Values estimated by a neural network for known or invented materials (not calculations).

We ran ML-r2SCAN with hybrid band edges on Pr₀.₇Ba₀.₃O₀.₈₂N₀.₃₅/InGaAs₂ (remark: a learned potential made the glass; this method failed a lab check; 4f levels left out) and found that its electron barrier is 1.33 eV.
We ran ML-r2SCAN with hybrid band edges on Sm₀.₈Hf₀.₂O₁.₆/4H-SiC (remark: a learned potential made the glass; this method failed a lab check; 4f levels left out) and found that its electron barrier is -0.06 eV.
We ran ML-r2SCAN with hybrid band edges on Si₀.₇Hf₀.₃O₁.₇₁N₀.₁₉/4H-SiC (remark: a learned potential made the glass; this method failed a lab check) and found that its electron barrier is 2.08 eV.
When amorphous Hf0.9Lu0.1O1.95 on 4H-SiC is calculated with ML-r2SCAN with hybrid band edges (remark: a learned potential made the glass; this method failed a lab check), the electron barrier is 0.83 eV.